SrO (P6₃/mmc), (112̄0)-oriented surface, from the bulk band edges; ML-HSE06 hybrid DFT; ionization potential (IP): 4.08 eV
Ba₂PbO₄ (I4/mmm), (001)-oriented surface, from the bulk band edges; ML-r2SCAN meta-GGA; ionization potential (IP): 4.19 eV
Ge₂SnO₂Br₂ (P2₁/c), (100)-oriented surface, from the bulk band edges; ML-r2SCAN+rVV10; ionization potential (IP): 5.89 eV
In₂IrS₆ (P1̄), (100)-oriented surface, from the bulk band edges; ML-HSE06 hybrid DFT; ionization potential (IP): 6.11 eV
Gd₂O₂Se (P3̄m1), (0001)-oriented surface, from the bulk band edges; ML-HSE06 hybrid DFT; ionization potential (IP): 5.06 eV
BaRh₂S₄ (I4/m), (100)-oriented surface, from the bulk band edges; ML-r2SCAN meta-GGA; ionization potential (IP): 4.83 eV
Mg₂HgCd₂O₅ (I4̄m2), (1110)-oriented surface, from the bulk band edges; ML-HSE06 hybrid DFT; ionization potential (IP): 6.09 eV
TcTi₂O₆ (C2/c), (110)-oriented surface, from the bulk band edges; ML-HSE06 hybrid DFT; ionization potential (IP): 7.17 eV
Ca₂BiTaO₆ (R3), (31̄2̄1)-oriented surface, from the bulk band edges; ML-r2SCAN meta-GGA; ionization potential (IP): 5.16 eV
Na2PtN2 (P-3m1), (11-20) surface, from the bulk band edges; ML-HSE06 hybrid DFT; ionization potential (IP): 3.77 eV
Ga₂AlPTe₃ (Cm), (010)-oriented surface, from the bulk band edges; ML-r2SCAN+rVV10; ionization potential (IP): 4.80 eV
cubic ZrV₂O₇ (Pa3̄), (100)-oriented surface, from the bulk band edges; ML-r2SCAN meta-GGA; ionization potential (IP): 9.29 eV